Rough figures, taken from calculations and perturbed at random

* Si3N4 (space group P63/m), +2 state of Ge interstitial, β-phase: approximate r2SCAN migration barrier (along [0 0 1]) 0.12 eV
* Ga2O3 (space group C2/m), Zn hopping via vacancies, β-phase, on Ga's site, paired with a vacancy of Ga, charge -4: approximate HSE06 (remark: The guest and the vacancy have formal charges of one sign, so they may repel, and be kept together only by the definition) kinetic barrier to long-range diffusion (along [0 0 1]) 1.72 eV
* wurtzite ZnO, Ti_Zn bound to a nearest-neighbour Zn vacancy carrying total charge 0: approximate HSE06 diffusion barrier (within the (0 0 1) plane) 1.94 eV
* GaAs (space group F-43m), Zn atom at an interstitial site in charge state 0, zinc-blende: approximate r2SCAN rate-limiting migration barrier (in all three dimensions) 0.64 eV
* Si2N2O, 0 state of Pt in interstitial configuration, orthorhombic: approximate r2SCAN migration barrier (along [0 0 1]) 1.15 eV
* BAs (space group F-43m), P migration by the vacancy mechanism, zinc-blende, on As's site, paired with a vacancy of As, charge +1: approximate r2SCAN (remark: r2SCAN's barrier changed by +0.53 eV from the smaller supercell to the larger, so it may not be converged in the cell's size; The final single points moved r2SCAN's barrier by -0.16 eV, so it depends on the k-points, or on which electronic state a run finds; In r2SCAN the search met a form with two or more host atoms on other elements' sites, 4.3 eV under the path's top; In r2SCAN a state with 2 unpaired electrons is lower at the lowest form or the saddle, and no path was calculated in it) migration barrier (in all three dimensions) 6.06 eV
* zinc-blende AlAs, Ni in interstitial configuration with charge 0: approximate r2SCAN activation energy for migration (in all three dimensions) 0.58 eV
* Ni (space group Fm-3m), Ni-site Ta with an adjacent Ni vacancy, fcc: approximate r2SCAN diffusion barrier (in all three dimensions) 1.29 eV
* GaN, interstitial Ti atom with charge +3, wurtzite, unpaired electrons: 1: approximate r2SCAN activation energy for migration (within the (0 0 1) plane) 1.72 eV
* bulk 2H-WS2, Mo in interstitial configuration in charge state +1, unpaired electrons: 5: approximate r2SCAN (remark: r2SCAN's barrier changed by -0.10 eV from the smaller supercell to the larger, so it may not be converged in the cell's size) kinetic barrier to long-range diffusion (within the (0 0 1) plane) 0.75 eV
* wurtzite BeO, mobile interstitial C carrying total charge -2: approximate r2SCAN diffusion barrier (in all three dimensions) 1.12 eV
* zinc-blende ZnS, 0 state of Se_S + V_S complex: approximate r2SCAN (remark: The r2SCAN search in 64 sites also met a path whose top is at only about 2.9 eV; The lowest form's or the saddle's largest moves, in the smaller cell and then in HSE06, add up to over 0.8 Å, so HSE06's value is less sure) kinetic barrier to long-range diffusion (in all three dimensions) 2.82 eV